ML estimates:

When Y-site Ca (Ca$_{\mathrm{Y}}$) in YCuS$_2$ [Pnma, no. 62] (in the growth regime where the defect forms most readily) is calculated with ML-r2SCAN with HSE06 band edges (remark: further charges may be stable), the E$_{form}$ (E$_F$ at midgap) is -0.04 eV. We ran ML-r2SCAN with HSE06 band edges on Si-site P (P$_{\mathrm{Si}}$) in orthorhombic diruthenium trisilicide (in the growth regime where the defect forms most readily) (remark: further charges may be stable) and found that its E$_{form}$ (E$_F$ at midgap) is 0.39 eV.